LiClO4·H2O (space group C2/c) / ML-hybrid DFT (HSE06) / predicted band gap 8.2 eV
AlIBr2 (space group P3112, #151) / ML-hybrid DFT (HSE06) / predicted band gap 4.2 eV